Provenance: each value below was estimated by a machine-learned model emulating the named method, and none was calculated or measured. Some random noise has been added.

When a complex of one Y atom in place of a host Ce atom and an interstitial B atom at nearest-neighbour separation in fluorite CeO2 is treated with estimated HSE06, the binding energy (neutral pair relative to its separate neutral parts, positive if bound) is 1.74 eV.
Modelling a defect pair in bulk 2H-WSe2 with one Pt atom in an interstitial position next to vanadium at an interstitial site with estimated HSE06, one finds that the pair binding energy (energy of the isolated neutral defects minus that of the neutral pair) is 0.83 eV.
The table lists the estimated r2SCAN interfacial dopant segregation energy for an interface between YAs and Si(001) containing substitutional Al (remark: an idealized interface) as -1.0 eV.
System: Pb(001) deposited over F at 1/2 monolayer coverage on β-YF3-type YF3(001) (remark: not checked against measurements); functional: estimated r2SCAN; relaxed work of separation: about 0.9 J/m².
Method: estimated HSE06; property: interstitial trapping energy; structure: a single Co interstitial added to a single Mg4V defect in germanium (remark: all defects neutral); value: about 1.8 eV.
